Estimates from a network trained on simulations for materials that may not exist (not simulated directly).

crystal & space group & functional & hole effective mass mp* [m0] \\
\hline
Ba2AlMoO5 & Cc & ML-r2SCAN+U & 7 \\
Mg2MnSe3 & No. 62 & ML-r2SCAN+rVV10 & 2.4 \\
K4HfO4 & I-42m & ML-r²SCAN & 11 \\
Ga5H13Na4Po3 & No. 8 & ML-r2SCAN+rVV10 & 1.0 \\
Mo2NaNdO8 & No. 60 & ML-r²SCAN & 4 \\
Fe3Na3RbRhSe7 & No. 165 & ML-r²SCAN & 5 \\
CaS2Sn & No. 2 & ML-r2SCAN+rVV10 & 0.30 \\
AlB4H16Rb & No. 15 & ML-r²SCAN & 7 \\
Cu3WO5 & Amm2 & ML-r2SCAN+U & 4 \\
C5H9N3 & Amm2 & ML-r2SCAN+rVV10 & 2.7 \\
AgCsF6 & No. 148 & ML-r²SCAN & 10 \\
C12H16CuN4O4 & No. 14 & ML-r2SCAN+rVV10 & 16 \\
Lu2O4Zn & No. 164 & ML-r²SCAN & 2.3 \\
Mg4O12Ta2Zn3 & No. 2 & ML-r²SCAN & 3.2 \\
Fr3PaTe4 & C2/m & ML-r²SCAN & 1.9 \\
Br3LiZn & No. 71 & ML-r²SCAN & 1.8 \\
Mg2BN2Cl & Pbca & ML-r²SCAN & 5 \\
C7H5V3O2 & No. 2 & ML-r2SCAN+rVV10 & 10 \\
Am4Cl6O & No. 186 & ML-r2SCAN+rVV10 & 24 \\
K2LiCaCl5 & Cmc21 & ML-r2SCAN+rVV10 & 5 \\
CaInMo2O8 & No. 82 & ML-r2SCAN+U & 6 \\
CsH3K2 & No. 164 & ML-r2SCAN+rVV10 & 1.2 \\
AsFr2NaO4 & No. 11 & ML-r²SCAN & 8 \\
C28K7LaN29Tl7 & No. 146 & ML-r²SCAN & 8 \\